Surrogate-model predictions

F-43m InP(111)B on R-3m Sb2Te2Se(0001) | estimated r2SCAN+rVV10 | work of separation: 0.26 J/m2